* film of In(101) on Al-ended 211 MAX-structured Ti2AlN(0001): ML-r2SCAN+rVV10 (remark: this method failed a lab check) work of separation 1.53 J/m2
* film of AgMg(110) on TiO2(110) (rutile type): ML-r2SCAN+rVV10 (remark: this method failed a lab check) work of separation 1.73 J/m2
* Cu(111) on TiSi2(010) (C54 structure): ML-r2SCAN+rVV10 (remark: this method failed a lab check) work of separation 3.07 J/m2
* TiN(001) on N-ended MoN(11−20) (δ-MoN structure): ML-r2SCAN+rVV10 (remark: this method failed a lab check) work of separation 1.53 J/m2
* film of Rh(001) on Ti-ended 211 MAX-structured Ti2SC(0001): ML-r2SCAN+rVV10 (remark: this method failed a lab check) work of separation 5.93 J/m2
* film of Ru(0001) on Ga2O3(100) (β-gallia type): ML-r2SCAN+rVV10 (remark: this method failed a lab check) work of separation 1.14 J/m2
* film of TiN(001) on orthorhombic perovskite-structured LaInO3(100): ML-r2SCAN+rVV10 (remark: this method failed a lab check) work of separation 1.86 J/m2
* Re(0001) on KCl(001) (rock salt structure): ML-r2SCAN+rVV10 (remark: this method failed a lab check) work of separation 0.43 J/m2
* film of TiN(001) on Al-ended 211 MAX-structured Ta2AlC(0001): ML-r2SCAN+rVV10 (remark: this method failed a lab check) work of separation 1.76 J/m2
* film of Ta(110) on rock salt-structured VN(001): ML-r2SCAN+rVV10 (remark: this method failed a lab check) work of separation 3.19 J/m2
* film of Ru(0001) on spinel-structured ZnGa2O4(001): ML-r2SCAN+rVV10 (remark: this method failed a lab check) work of separation 1.49 J/m2
* film of K(110) on Al2O3(11−20) (corundum type): ML-r2SCAN+rVV10 (remark: this method failed a lab check) work of separation 0.59 J/m2
* film of Os(0001) on fluorite-structured CaF2(110): ML-r2SCAN+rVV10 (remark: this method failed a lab check) work of separation 0.57 J/m2
* film of Pt3Sn(111) on rock salt-structured HfC(110): ML-r2SCAN+rVV10 (remark: this method failed a lab check) work of separation 4.04 J/m2
* Al3Sc(111) on MgF2(100) (rutile structure): ML-r2SCAN+rVV10 (remark: this method failed a lab check) work of separation 0.38 J/m2
* film of Ta(110) on Zr-ended aluminium diboride-structured ZrB2(0001): ML-r2SCAN+rVV10 (remark: this method failed a lab check) work of separation 4.55 J/m2
* film of Mg(0001) on fluorite-structured PbF2(110): ML-r2SCAN+rVV10 (remark: this method failed a lab check) work of separation 0.82 J/m2
* Sn(100) on SnO2(100) (rutile structure): ML-r2SCAN+rVV10 (remark: this method failed a lab check) work of separation 0.80 J/m2
* film of Tl(0001) on C40-structured NbSi2(11−21): ML-r2SCAN+rVV10 (remark: this method failed a lab check) work of separation 1.35 J/m2
* film of Al(111) on Mo-ended rhombohedral MoB2-structured MoB2(0001): ML-r2SCAN+rVV10 (remark: this method failed a lab check) work of separation 4.08 J/m2
* film of Pd(001) on Zr-ended aluminium diboride-structured ZrB2(0001): ML-r2SCAN+rVV10 (remark: this method failed a lab check) work of separation 5.61 J/m2
* film of TiAl(101) on SiC(11−20) (4H type): ML-r2SCAN+rVV10 (remark: this method failed a lab check) work of separation 3.33 J/m2
* Ni(111) on HfC(110) (rock salt structure): ML-r2SCAN+rVV10 (remark: this method failed a lab check) work of separation 4.59 J/m2
* film of Sb(0001) on TiO2-ended cubic perovskite-structured SrTiO3(001): ML-r2SCAN+rVV10 (remark: this method failed a lab check) work of separation 0.42 J/m2